Neural-network predictions for possibly hypothetical materials (not simulated directly):

Task: estimate the ML-r2SCAN+rVV10 result for Ca3Pt2 in R-3.
Answer: Im ε_inter at ħω = 0.75 eV 41.0

Q: What does ML-r2SCAN, against HSE06's band edges give for interstitial H in AgCu2TaTe2Se2 in Cmm2?
A: The distance of the deepest charge transition level from the closer band edge is 0.79 eV.